Surrogate-model predictions for possibly hypothetical materials:

formula  symmetry  case  method  remark  result
Li4GeO4  Cmcm  Cl on O's site  ML-HSE06  further charges may be stable  (+/0) level relative to the valence band maximum 4.63 eV
cubic In8As7P  F-43m  Co_P center  ML-DD-RSH-CAM  further charges may be stable  (+/0) level relative to the valence band maximum 0.01 eV
Sc3Tl/HfO2 interface  -  -  ML-r2SCAN  a learned potential made the glass  unrelaxed work of adhesion 3.59 J/m2
Ca4Ti4Si3GeO20  P-1  -  ML-r2SCAN  -  bulk modulus K 133 GPa
ZrH/InAs(001)  -  -  ML-r2SCAN with HSE06 band edges  this method failed a lab check  ΦBn -0.46 eV
La2Ag4InSn3  P-4m2  -  ML-r2SCAN  -  enthalpy of formation -0.46 eV per atom
Mo3Os/Ga2AsSb(110)  -  -  ML-r2SCAN  -  energy per unit interface area 1.17 J/m2
Ti(0001) on SrBiO3(010)  -  -  ML-r2SCAN+rVV10 with HSE06 band edges  this method failed a lab check  ΦBn -0.20 eV